Machine-learning estimates, not calculations

Within ML-estimated r²SCAN+rVV10, a film of Ce(001) on B-ended Ta2B(001) (remark: this method has passed no lab check, and failed one on pairs that react) is found to have a work of separation of 3.5 J/m². CrSBr(001) on top of BaSnO3(110) was studied in ML-estimated r²SCAN+rVV10, where its work of separation equals 0.3 J/m². ZrSi2(010) on top of TmMg(110) was studied in ML-estimated r²SCAN+rVV10, where its work of separation equals 3.2 J/m². Within ML-estimated r²SCAN+rVV10, Im-3m Na(111) on P4/mbm V3B2(110) is found to have a work of separation of 1.7 J/m². Within ML-estimated r²SCAN+rVV10, PdTe(0001) on top of rhombohedral Al2O3(0001) (remark: this method failed a lab check: work of separation) is found to have a work of separation of 1 J/m². Within ML-estimated r²SCAN+rVV10, P63/mmc Zr(10-11) on R-3m Ca2AsI(0001) (remark: this method failed a lab check: work of separation) is found to have a work of separation of 0.8 J/m². GaSe(0001) [P6_3/mmc] on top of HgF2(100) was studied in ML-estimated r²SCAN+rVV10, where its work of separation equals 0.3 J/m². Within ML-estimated r²SCAN+rVV10, Nb3Al2C(110) on top of PtTe(0001) is found to have a work of separation of 1.6 J/m². Within ML-estimated r²SCAN+rVV10, Hf5Ge3(0001) on top of PtIn2(111) is found to have a work of separation of 3.1 J/m². Sc5Ge3(10-10) on top of Hf5Ge3(10-11) was studied in ML-estimated r²SCAN+rVV10, where its work of separation equals 3 J/m². Ta(110) on top of YPtSb(110) was studied in ML-estimated r²SCAN+rVV10 (remark: this method failed a lab check: work of separation), where its work of separation equals 3.4 J/m². Within ML-estimated r²SCAN+rVV10, P42/mnm RuO2(101) on P-1 Te3SeO8(001) (remark: this method failed a lab check: work of separation) is found to have a work of separation of 0.6 J/m². Within ML-estimated r²SCAN+rVV10, Ni2In3(0001) on top of Sm(0001) is found to have a work of separation of 2.5 J/m². ZrTe3(001) on top of ZnSnAs2(110) was studied in ML-estimated r²SCAN+rVV10 (remark: this method failed a lab check: work of separation), where its work of separation equals 0.4 J/m². Within ML-estimated r²SCAN+rVV10, CoSi2(110) on top of TiSb2(101) is found to have a work of separation of 2.2 J/m². Pnma Ir2Si(001) on Fm-3m Ir2P(111) was studied in ML-estimated r²SCAN+rVV10, where its work of separation equals 3.5 J/m². Pm(0001) on top of In2Se3(10-10) was studied in ML-estimated r²SCAN+rVV10 (remark: this method failed a lab check: work of separation), where its work of separation equals 2.4 J/m². Im-3m W(110) on I4/mcm CuAl2(211) was studied in ML-estimated r²SCAN+rVV10, where its work of separation equals 4 J/m². Within ML-estimated r²SCAN+rVV10, Pm-3n V3Sb(110) on Pm-3m CsBr(110) (remark: this method failed a lab check: work of separation) is found to have a work of separation of 0.7 J/m². Within ML-estimated r²SCAN+rVV10, Ti3Se4(10-10) on top of Nb3Pt(111) is found to have a work of separation of 2.4 J/m². Within ML-estimated r²SCAN+rVV10, NiSi2(110) on top of NiS(11-20) is found to have a work of separation of 1.9 J/m². Pm-3m NdCd(111) on P6/mmm TaB2(0001) was studied in ML-estimated r²SCAN+rVV10, where its work of separation equals 3.8 J/m². Within ML-estimated r²SCAN+rVV10, Co2AlSi2(01-11) on top of NdScO3(101) (remark: this method failed a lab check: work of separation) is found to have a work of separation of 1.6 J/m². Within ML-estimated r²SCAN+rVV10, Sb2Te(0001) on top of NiWO4(120) (remark: this method failed a lab check: work of separation) is found to have a work of separation of 0.5 J/m². Within ML-estimated r²SCAN+rVV10, P63mc InN(0001)A on P-3m1 MgI2(0001) is found to have a work of separation of 0.3 J/m². Within ML-estimated r²SCAN+rVV10, TmIn3(100) on top of CaS(100) (remark: this method failed a lab check: work of separation) is found to have a work of separation of 0.7 J/m². Within ML-estimated r²SCAN+rVV10, YGe3(010) on top of Ge(100) (remark: this method failed a lab check: work of separation) is found to have a work of separation of 2.4 J/m². Within ML-estimated r²SCAN+rVV10, Pmmn RuB2(100) on P21/m HfS3(001) (remark: this method failed a lab check: work of separation) is found to have a work of separation of 1 J/m². Within ML-estimated r²SCAN+rVV10, Te(10-10) on top of Ba2NF(10-14) is found to have a work of separation of 0.9 J/m². Within ML-estimated r²SCAN+rVV10, Ta2N(0001) on top of GdAlO3(110) (remark: this method failed a lab check: work of separation) is found to have a work of separation of 2.3 J/m². GdScO3(100) on top of Na2O(110) was studied in ML-estimated r²SCAN+rVV10, where its work of separation equals 1.5 J/m². GdNbO4(010) on top of Bi2O2Te(101) was studied in ML-estimated r²SCAN+rVV10, where its work of separation equals 0.4 J/m².